# Values estimated by a neural network for possibly hypothetical materials

Calculations on melt-quenched amorphous 58.4ZrO2–16.2P2O5–13.6Na2O–11.7BaO (mol%) with ML-r2SCAN meta-GGA (remark: a learned potential made the glass) yield a static dielectric constant of 12.8.
With ML-r2SCAN meta-GGA, we obtain for one arsenic and one selenium atom with their lattice sites swapped in In3AsSe3 (Pm) (charge: 0) an energy to exchange two nearby atoms of 0.46 eV.
With ML-r²SCAN+rVV10 with HSE06 band edges, we obtain for a Zn vacancy defect (Vac_Zn) in InZnAgTe3 (Cm) (under the most favorable growth conditions for the defect) (remark: further charges may be stable) a formation energy with Fermi level in mid gap of 0.37 eV.
Calculations on lanthanum monosilicate (C2/c) with ML-r²SCAN+rVV10 yield an energy of formation of -3.62 eV/atom.
Calculations on the (100) surface of Zn23HgMg12O36 (Cm) with ML-r2SCAN meta-GGA yield an ionization energy of 5.79 eV.
With ML-r2SCAN meta-GGA, we obtain for Tl3Lu3C2Se4O18 (P2_1) a mean electron mass of 2.33 m_e.
Calculations on one bismuth and one lutetium atom with their lattice sites swapped in BiLu6O12 (R-3) (charge: 0) with ML-r2SCAN meta-GGA yield an energy to exchange two nearby atoms of 1.20 eV.
With ML-HSE06 hybrid DFT, we obtain for KZrTlF6 (P-3m1) a predicted band gap of 6.53 eV.
Calculations on CaSb2SnSe4 (I222) with ML-r²SCAN and r²SCAN+rVV10 yield a static permittivity of 61.6.
Calculations on the (010) surface of Li3Sb3Mo2W4Se18 (P2_1/c) with ML-r²SCAN+rVV10 yield a surface energy of 0.43 J/m2.
Calculations on the (011) surface of ZrCo2B4 (Immm) with ML-r2SCAN meta-GGA yield a work function of 4.05 eV.
Calculations on a Ba vacancy defect (Vac_Ba) in CdBaF4 (Cmc2_1) (under the most favorable growth conditions for the defect) with ML-r²SCAN with HSE06 band edges (remark: further charges may be stable) yield a formation energy with Fermi level in mid gap of -0.14 eV.
With ML-r²SCAN+rVV10 with HSE06 band edges, we obtain for Nb on In's site in InAlSe3 (Cmc21) (in the growth that favours it most) (remark: further charges may be stable) a formation energy with Fermi level in mid gap of 0.94 eV.
With ML-r2SCAN meta-GGA, we obtain for amorphous SiO2/HfO2 with a mixed-oxide dipole layer (50% Li, 50% V) (remark: a learned potential made the glass; this method failed a lab check; the HfO2 is largely crystalline) a threshold shift of -0.723 V.
Calculations on a ZnS0.1875Se0.8125/GaAs heterostructure, (001) orientation, at the in-plane lattice constant of GaAs with ML-HSE06 + SOC (remark: this method failed a lab check) yield a hole barrier from the first layer into the second of -0.96 eV.
Calculations on CaIn2P2(10-12) (P6_3/mmc) on top of TiO2(112) (I4_1/amd) with ML-r²SCAN+rVV10 with HSE06 band edges yield a valence offset (film less substrate) of 3.53 eV.
With ML-r²SCAN+rVV10 with HSE06 band edges, we obtain for K(110) (Im-3m)/BN(111)A (F-43m), fit 2 (remark: this method failed a lab check) an electron barrier of 2.25 eV.
Calculations on Ag11Zn3La7 (I4/mmm) with ML-r2SCAN meta-GGA yield a shear modulus of 17.4 GPa.
With ML-r²SCAN, quasi-harmonic to first order, we obtain for NiBiKTeO6 (Pc) a mean linear thermal expansion at 300 K by r2SCAN of 11.1 10⁻⁶/K.
Calculations on I in W at 450 K with ML-r2SCAN meta-GGA yield a free energy of segregation to grain boundaries of -2.38 eV.
Calculations on the (110) surface of ordered Cd0.75Zn0.25Se (P-43m) (from the bulk band edges) with ML-r²SCAN+rVV10 yield an ionization energy of 5.99 eV.
Calculations on Ca9SnPd3Pt6Au2 (P31m) with ML-r2SCAN meta-GGA yield a predicted band gap of 0.00 eV.
Calculations on Si6Ag4Pd5Rh5 (P-1) with ML-r2SCAN meta-GGA (remark: without LO-TO splitting) yield a top optical phonon of 388 cm-1.
Calculations on SrLaAgS3 (C2/c) with ML-HSE06 with spin-orbit coupling yield a predicted band gap of 2.48 eV.